Estimates only: a machine-learned model predicted what each named method would give, and no value below is a calculation or measurement. Some random noise has been added.

In the ML-r²SCAN description of an extra niobium atom between lattice sites at the interface of SiGe(001) with an overlayer of a-SrO (remark: an idealized interface; a learned potential made the glass), the interfacial segregation energy is -2.03 eV.
Note that the ML-r²SCAN segregation energy (best interface site versus semiconductor bulk, negative values favour pile-up) for phosphorus substituting for Ge at the interface of Hf2Ga3 (relaxed from COD 1522706) on Ge(111) (remark: an idealized interface) is about -1.9 eV.
Question: For phosphorus on the Ge sublattice at the interface that Ge(001) forms with ZrSi2 (C49) (remark: an idealized interface), what is the best-site segregation energy (interface minus semiconductor interior) in ML-r²SCAN? Answer: -2.19 eV.
ML-r²SCAN interface segregation energy (lowest-energy interface site minus semiconductor bulk site) for platinum at an interstitial site placed at the TiB-on-Si(001) interface (remark: an idealized interface): -2.7 eV.
The solute segregation energy (energy with the dopant at its preferred interface site less that with it in the semiconductor) obtained with ML-r²SCAN for carbon at a site normally held by Si sitting between the RhBi film and the Si(001) surface (remark: an idealized interface) is -0.41 eV.
As for the GdSi (FeB type)/SiGe(110) interface with a single vanadium interstitial (remark: an idealized interface), the bulk-to-interface segregation energy with ML-r²SCAN comes out at -4.3 eV.
We report the ML-r²SCAN segregation energy (energy change on moving the dopant from inside the semiconductor to its most stable interface site) for an extra carbon atom between lattice sites at the interface that Si(001) forms with Lu (hcp) (remark: an idealized interface) as -2.4 eV.
[ML-r²SCAN] The segregation energy for the nitrogen-on-Si substitution at the interface between Zr5Ge3 and SiGe(001) (remark: an idealized interface) is -4.9 eV.
For one sodium atom in an interstitial position sitting between the CuAl film and the Si(111) surface (remark: an idealized interface), the interfacial segregation energy at the ML-r²SCAN level of theory is -1.1 eV.
